compound & space group & case & method & remark & result \\
\hline
a-As20Sb22Ge10Se48 & - & - & an ML model of a learned potential & - & mass density 4.79 g cm⁻³ \\
TiSi4GeO12 & I-4m2 & - & ML-r2SCAN & - & formation enthalpy -2.83 eV atom⁻¹ \\
Al5Cu2SiNi4Pd & P3m1 & - & ML-r2SCAN & - & shear elastic modulus 69 GPa \\
cubic vanadium dihydride (111) deposited on orthorhombic lead zirconate (100) & - & - & ML-r2SCAN+rVV10 & this method failed a lab check & interfacial work of separation 0.60 J/m2 \\
YLiF4 & P4/mmm & - & ML-HSE06 & - & electronic dielectric constant 2.16 \\
Ag2CoTlSe4 & I-4 & point defect V_Se & ML-r2SCAN with HSE06 band edges & further charges may be stable & E(+1/0) - E_VBM 0.37 eV \\
Ag with H in solid solution (700 K) & - & - & ML-r2SCAN & - & GB segregation free energy 0.01 eV \\
NiZn2 & Cmmm & (111) slab & ML-r2SCAN & - & vacuum work function 4.57 eV \\